Hf5PtZn4 (space group P4/mmm, No. 123) was studied in ML-r2SCAN, where its predicted band gap equals 0.0 eV.